# A fitted model's guesses for known or invented materials

Crystal; Theory; Remark; Valence band discontinuity ΔEv (positive if higher in the film) [eV]
NaScO2(10-14) [R-3m]/BaSnO3(110) [Pm-3m] heterojunction; ML-r2SCAN+rVV10 with HSE06 band edges; -; 1.19
P-3m1 MgBr2(0001) on P-4m2 FeGaP2(112) [zincblende (110)]; ML-r2SCAN+rVV10 with HSE06 band edges; -; -2.40
Ag2SeO4(001) [Fddd]/Bi2Te2S(0001) [R-3m] heterojunction; ML-r2SCAN+rVV10 with HSE06 band edges; -; -1.03
P63mc AlN(10-10) on Fd-3m MgRh2O4(110); ML-r2SCAN+rVV10 with HSE06 band edges; -; -0.50
Gd3NbO7(010) [Cmcm]/Ba2PbO4(001) [I4/mmm] heterojunction; ML-r2SCAN+rVV10 with HSE06 band edges; 4f levels left out; 0.10
Ba4Sb2O(001) [I4/mmm]/In6S7(100) [P2_1/m] heterojunction; ML-r2SCAN+rVV10 with HSE06 band edges; -; 0.36
Fm-3m Cs2ZrCl6(110) on P213 FeSi(100); ML-r2SCAN+rVV10 with HSE06 band edges; -; -3.38
CaMgC2O6(10-14) [R-3]/BaGeO3(001) [P2_12_12_1] heterojunction; ML-r2SCAN+rVV10 with HSE06 band edges; -; -0.08
InSe(0001) [R3m]/SrN2O6(111) [Pa-3] heterojunction, lattice match 2; ML-r2SCAN+rVV10 with HSE06 band edges; -; 4.26
BaNiF6(11-20) [R-3m]/KCl(100) [Fm-3m] heterojunction; ML-r2SCAN+rVV10 with HSE06 band edges; -; -2.56
FeAs2(010) [Pnnm]/ZnSnF6(01-12) [R-3] heterojunction; ML-r2SCAN+rVV10 with HSE06 band edges; -; 4.66
Mg2Ge(111) [Fm-3m]/GaSb(100) [F-43m] heterojunction; ML-r2SCAN+rVV10 with HSE06 band edges; -; -0.28
CaCrO4(100) [I4_1/amd]/HfO2(100) [Pca2_1] heterojunction; ML-r2SCAN+rVV10 with HSE06 band edges; -; -0.54
P-3m1 CaMg2Sb2(0001) on Pnma TaVO5(100); ML-r2SCAN+rVV10 with HSE06 band edges; -; 3.56
Fm-3m PbS(111) on R-3m Ba3As2O8(0001); ML-r2SCAN+rVV10 with HSE06 band edges; -; 3.26
LaYO3(100) [Pnma]/Al4C3(0001) [R-3m] heterojunction; ML-r2SCAN+rVV10 with HSE06 band edges; -; -2.61
RbNdS2(10-14) [R-3m]/Al2O3(0001) [R-3c] heterojunction; ML-r2SCAN+rVV10 with HSE06 band edges; 4f levels left out; 1.97
MgGeAs2(100) [I-42d]/Bi2GeTe4(0001) [R-3m] heterojunction; ML-r2SCAN+rVV10 with HSE06 band edges; -; 0.25
ZrO2(111) [Fm-3m]/GaSe(0001) [P6_3/mmc] heterojunction; ML-r2SCAN+rVV10 with HSE06 band edges; -; -2.26
Ba2OTe(001) [P4/nmm]/ZrGeTe4(010) [Cmc2_1] heterojunction; ML-r2SCAN+rVV10 with HSE06 band edges; -; -0.33
MgF2(100) [P4_2/mnm]/BaZrO3(100) [Pm-3m] heterojunction; ML-r2SCAN+rVV10 with HSE06 band edges; -; -3.43
P63mc AlN(11-20) on R-3m B6Se(01-12); ML-r2SCAN+rVV10 with HSE06 band edges; -; -1.58
P-4m2 AlGaAs2(112) [zincblende (110)] on R-3c IrF3(11-20); ML-r2SCAN+rVV10 with HSE06 band edges; -; 0.69
Si3N4(11-20) [P6_3/m]/Au2O3(110) [Fdd2] heterojunction; ML-r2SCAN+rVV10 with HSE06 band edges; -; -0.12
I4/mcm KN3(100) on Pm-3m CsBr(110); ML-r2SCAN+rVV10 with HSE06 band edges; -; 0.43
Ga2O3(100) [C2/m]/Ga2O3(0001) [R-3c] heterojunction; ML-r2SCAN+rVV10 with HSE06 band edges; -; -0.50
ZnO(11-20) [P6_3mc]/WSe2(0001) [P6_3/mmc] heterojunction; ML-r2SCAN+rVV10 with HSE06 band edges; -; -1.45
LiCl(100) [Fm-3m]/Ba2TiO4(010) [P2_1/c] heterojunction; ML-r2SCAN+rVV10 with HSE06 band edges; -; -1.22
LaAlO3(110) [Pm-3m]/BiO2(11-1) [C2/c] heterojunction; ML-r2SCAN+rVV10 with HSE06 band edges; -; 0.46
SrS(100) [Fm-3m]/MgAs4(100) [P4_12_12] heterojunction; ML-r2SCAN+rVV10 with HSE06 band edges; -; -1.39
CsCl(110) [Pm-3m]/Ba2BiSbO6(0001) [R-3] heterojunction; ML-r2SCAN+rVV10 with HSE06 band edges; -; -2.30
BaTiO3(100) [Amm2]/CdSe(110) [F-43m] heterojunction; ML-r2SCAN+rVV10 with HSE06 band edges; -; -1.94